Estimates for ideal, clean interfaces

compound  functional  remark  work of separation [J/m²]
orthorhombic ScGe(111) covered by tetragonal Zr2Si(101)  ML-r2SCAN+rVV10  -  3.1
cubic BaTe(100) covered by β-W(100)  ML-r2SCAN+rVV10  this method failed a lab check: work of separation  1.7
cubic TaN(100) covered by tetragonal Nb4N5(100)  ML-r2SCAN+rVV10  -  2.6
cubic Ir(111) covered by cubic CoAl(110)  ML-r2SCAN+rVV10  -  4.9
Fm-3m Ir(100) on Fm-3m K2S(110)  ML-r2SCAN+rVV10  this method failed a lab check: work of separation  1.4
hexagonal Si3N4(0001) covered by antifluorite Mg2Si(111)  ML-r2SCAN+rVV10  -  2.7
orthorhombic Si2N2O(100) covered by cubic HfO2(110)  ML-r2SCAN+rVV10  -  2.6
half-Heusler YPtSb(110) covered by cubic ThN(100)  ML-r2SCAN+rVV10  this method failed a lab check: work of separation  1.8
rutile IrO2(100) covered by cubic NiMnSb(100)  ML-r2SCAN+rVV10  -  3.4
AuCu3-type TmIn3(100) covered by pyrochlore Bi2Ru2O7(100)  ML-r2SCAN+rVV10  -  3.4
hexagonal VB2(10-11) covered by orthorhombic Ru2Si(001)  ML-r2SCAN+rVV10  -  3.5
Fm-3m Cu(100) on Pm-3m YbIn(111)  ML-r2SCAN+rVV10  -  2.5
tetragonal Hf5Te4(100) covered by tetragonal FeNi(001)  ML-r2SCAN+rVV10  -  1.6
P4/mmm MnPt(001) on P63/mmc YSF(0001)  ML-r2SCAN+rVV10  this method failed a lab check: work of separation  0.8
cubic ZnSe(111)B covered by rhombohedral Ba2NF(0001)  ML-r2SCAN+rVV10  -  0.7
orthorhombic InS(100) covered by cubic LaPt2(100)  ML-r2SCAN+rVV10  this method failed a lab check: work of separation  2.1
Im-3m Li(110) on I4/mmm K2HgO2(110)  ML-r2SCAN+rVV10  this method failed a lab check: work of separation  2.2
TaN-terminated Ta2N(10−11)–Ni(001) interface  ML-r2SCAN+rVV10  this method has passed no lab check, and failed one on pairs that react  3.6
orthorhombic TlAgTe(001) covered by zinc-blende AlSb(111)B  ML-r2SCAN+rVV10  -  0.7
VSi-terminated V3Si(001)–Ag(111) interface  ML-r2SCAN+rVV10  this method has passed no lab check, and failed one on pairs that react  2.6
hexagonal BN(0001) covered by orthorhombic YAlO3(110)  ML-r2SCAN+rVV10  -  0.4
cubic Fe(100) covered by bcc Cs(100)  ML-r2SCAN+rVV10  -  0.5
cubic SrTe(100) covered by palmierite-type Sr3V2O8(0001)  ML-r2SCAN+rVV10  -  0.7
P63/m Si3N4(10-10) on Fm-3m NaCl(110)  ML-r2SCAN+rVV10  -  0.8